Estimated by a model fitted to DFT

* NbRh3(111) grown on RuB2(100): estimated r2SCAN+rVV10 interface separation energy 4.63 J/m²
* ZrSi2(010) grown on TiS3(001): estimated r2SCAN+rVV10 (remark: this method failed a lab check: work of separation) interface separation energy 2.44 J/m²
* I4/mmm ZrH2(101) on P63/mmc Er(10-10): estimated r2SCAN+rVV10 interface separation energy 2.31 J/m²
* HfTe3(001) grown on Ti(0001): estimated r2SCAN+rVV10 interface separation energy 2.22 J/m²
* Mo3Si(110) grown on RbBr(110): estimated r2SCAN+rVV10 (remark: this method failed a lab check: work of separation) interface separation energy 0.88 J/m²
* Cmcm InI(001) on R-3m RbTmS2(10-11): estimated r2SCAN+rVV10 interface separation energy 0.49 J/m²
* SrSn(010) grown on Ta2N(0001): estimated r2SCAN+rVV10 interface separation energy 1.86 J/m²
* TiAl(110) grown on Ba2MgWO6(100): estimated r2SCAN+rVV10 (remark: this method failed a lab check: work of separation) interface separation energy 2.63 J/m²
* bcc W(110) grown on Mo2C(111): estimated r2SCAN+rVV10 interface separation energy 5.04 J/m²
* CoSi2(110) grown on LaCuO3(01-12): estimated r2SCAN+rVV10 interface separation energy 4.64 J/m²
* Fd-3m ZnAl2O4(100) on I-42d ZnSiAs2(100): estimated r2SCAN+rVV10 interface separation energy 1.11 J/m²
* P42/mmc PtS(101) on Fm-3m RbI(110): estimated r2SCAN+rVV10 interface separation energy 0.68 J/m²